Estimated by a model fitted to DFT

L12 Ni₃Si (111) deposited on tetragonal W₅Si₃ (110) by estimated r2SCAN+rVV10 => ideal work of separation 4.39 J m-2
hexagonal Sr (0001) deposited on monoclinic Nb₂O₅ (100) by estimated r2SCAN+rVV10 (remark: this method failed a lab check: work of separation) => ideal work of separation 2.06 J m-2